Estimates, from a fitted model

Columns: ML-estimated heat conductivity [W/(m K)]; ML-estimated heat of formation [eV/atom]; ML-estimated melting temperature [K]
OsRb2NCl5 | 0.66 -1.2 656
In2Eu5Ge6 | 2.4 -0.70 1225
LuCoSb | 2.6 -0.70 1668
BeFe1.99Cr0.01O4 | 9 -2.1 1686
Ag9NaS5 | 0.29 -0.23 1073
ScRu3.92Ir0.08P2 | 9 -0.77 2016
Pt0.2Cd0.8I2 | 0.54 -0.56 709
NbEu3O7 | 1.5 -3.4 2208
Se0.96Te0.04 | 1.0 0.02 505
Pt5As2 | 5.1 -0.27 1282
BiInF7 | 1.5 -2.3 776
Re3S4Cl | 2.3 -0.65 1161
Rb3Bi2Cl9 | 0.37 -1.6 848
CrGe2 | 3.9 -0.04 1200
Zr0.25Hf0.75C0.5N0.35 | 33 -1.5 3261
Cu3VS3.5Se0.5 | 3.0 -0.62 1319